# Machine-learning estimates for possibly hypothetical materials

orthorhombic MgB7 (space group Imma, orthorhombic), Be substituting for B | an ML model of the study of a defect (r²SCAN, against HSE06's band edges) (remark: further charges may be stable) | defect formation energy for a midgap Fermi level, minimized over the allowed atomic chemical potentials 1.5 eV
orthorhombic CaYCuSe2S (space group Cmcm, orthorhombic), O substituting for S, at the chemical potential limit most favorable to the defect | ML-r²SCAN with HSE06 band edges (remark: further charges may be stable) | E_form (E_F at midgap) 1.8 eV
cubic ordered Mg0.25Hg0.75S (space group P-43m, cubic), interstitial H, at the chemical potential limit most favorable to the defect | ML-r²SCAN+rVV10 with HSE06 band edges (remark: further charges may be stable) | E_form (E_F at midgap) 0.6 eV
monoclinic Mn3Ge2O10 (space group C2/m, monoclinic), F substituting for O, at the chemical potential limit most favorable to the defect | ML-r²SCAN with HSE06 band edges (remark: further charges may be stable) | E_form (E_F at midgap) -0.2 eV
cubic BaF2 (space group Fm-3m, cubic), interstitial H, at the chemical potential limit most favorable to the defect | ML-r²SCAN with HSE06 band edges (remark: further charges may be stable) | E_form (E_F at midgap) 1.4 eV
orthorhombic K2Zn2ZrS5 (space group Cmcm, orthorhombic), interstitial Zn, at the chemical potential limit most favorable to the defect | ML-r²SCAN+rVV10 with HSE06 band edges (remark: further charges may be stable) | E_form (E_F at midgap) 0.4 eV
orthorhombic Ag2GeSeS2 (space group Cmc21, orthorhombic), Sr substituting for Ag | an ML model of the study of a defect (r²SCAN, against HSE06's band edges) (remark: further charges may be stable) | defect formation energy for a midgap Fermi level, minimized over the allowed atomic chemical potentials 0.9 eV
rhombohedral MnTiO3 (space group R-3, rhombohedral), F substituting for O, at the chemical potential limit most favorable to the defect | ML-r²SCAN with HSE06 band edges (remark: further charges may be stable) | E_form (E_F at midgap) -0.1 eV
GaAlO3 (space group Pna21), interstitial H | an ML model of the study of a defect (r²SCAN, against HSE06's band edges) (remark: further charges may be stable) | defect formation energy for a midgap Fermi level, minimized over the allowed atomic chemical potentials 0.4 eV
CrMoO6 (space group Amm2), P on O's site | an ML model of the study of a defect (r²SCAN, against HSE06's band edges) (remark: further charges may be stable) | defect formation energy for a midgap Fermi level, minimized over the allowed atomic chemical potentials 4.3 eV
cubic Ca2NF (space group Fd-3m, cubic), Yb substituting for Ca, at the chemical potential limit most favorable to the defect | ML-r²SCAN with HSE06 band edges (remark: further charges may be stable) | E_form (E_F at midgap) 0.1 eV
Ag2SnGeS4 (space group Pmn21), V on Sn's site, in the growth that favours it most | ML-r²SCAN with HSE06 band edges (remark: further charges may be stable) | E_form (E_F at midgap) 1.3 eV
monoclinic Sr4GeN4 (space group C2/c, monoclinic), vanadium substituting for Ge | an ML model of the study of a defect (r²SCAN, against HSE06's band edges) (remark: further charges may be stable) | defect formation energy for a midgap Fermi level, minimized over the allowed atomic chemical potentials -0.5 eV
BaS (space group P63mc), K on Ba's site, in the growth that favours it most | ML-r²SCAN with HSE06 band edges (remark: further charges may be stable) | E_form (E_F at midgap) 0.1 eV
trigonal PrNdF6 (space group P321, trigonal), Zr substituting for Pr, at the chemical potential limit most favorable to the defect | ML-r²SCAN with HSE06 band edges (remark: further charges may be stable) | E_form (E_F at midgap) -1.2 eV
orthorhombic ordered Cd0.5Zn0.5S (space group Pmc21, orthorhombic), In substituting for Cd, at the chemical potential limit most favorable to the defect | ML-r²SCAN with HSE06 band edges (remark: further charges may be stable) | E_form (E_F at midgap) -0.4 eV
orthorhombic Sc2SeS2 (space group Immm, orthorhombic), Zr substituting for Sc, at the chemical potential limit most favorable to the defect | ML-r²SCAN with HSE06 band edges (remark: further charges may be stable) | E_form (E_F at midgap) -0.3 eV
rhombohedral MgGeO3 (space group R-3, rhombohedral), interstitial Na | an ML model of the study of a defect (r²SCAN, against HSE06's band edges, with one trapped carrier's self-interaction removed) (remark: further charges may be stable) | defect formation energy for a midgap Fermi level, minimized over the allowed atomic chemical potentials 2.3 eV
Cs3TaP8 (space group I4/mcm), P on Ta's site, in the growth that favours it most | ML-r²SCAN with HSE06 band edges (remark: further charges may be stable) | E_form (E_F at midgap) 0.6 eV
cubic Be4PoTe3 (space group P-43m, cubic), interstitial H | an ML model of the study of a defect (r²SCAN+rVV10, against HSE06's band edges) (remark: further charges may be stable) | defect formation energy for a midgap Fermi level, minimized over the allowed atomic chemical potentials 1.6 eV
RhSbAs (space group P21/c), C on As's site, in the growth that favours it most | ML-r²SCAN with HSE06 band edges (remark: further charges may be stable) | E_form (E_F at midgap) 3.7 eV
Ti3GeO8 (space group C222), Sn on Ge's site | an ML model of the study of a defect (r²SCAN, against HSE06's band edges) (remark: further charges may be stable) | defect formation energy for a midgap Fermi level, minimized over the allowed atomic chemical potentials 0.3 eV
trigonal Tl2CaSe2 (space group P-3m1, trigonal), vacant Se site, at the chemical potential limit most favorable to the defect | ML-r²SCAN with HSE06 band edges (remark: further charges may be stable) | E_form (E_F at midgap) 1.8 eV
tetragonal ordered Mg0.75Cd0.25Se (space group I-42m, tetragonal), vacant Mg site, at the chemical potential limit most favorable to the defect | ML-r²SCAN with HSE06 band edges (remark: further charges may be stable) | E_form (E_F at midgap) 1.8 eV